Estimated by a model fitted to DFT

When a hexagonal SrAg5(10-10)/hexagonal ZrB2(0001) stack is calculated with surrogate r²SCAN+rVV10, the work of separation is 2.7 J/m².